{"compound": "R-3c MgCO3(10-14) covered by I-42m Zr3GeO8(101)", "method": "ML-r2SCAN+rVV10", "remark": "this method failed a lab check", "ideal work of separation (W_sep) [J m-2]": 1.13}
{"compound": "C2/m BaBiO3(111) covered by Ima2 Sr2In2O5(100)", "method": "ML-r2SCAN+rVV10", "remark": "this method failed a lab check", "ideal work of separation (W_sep) [J m-2]": 2.21}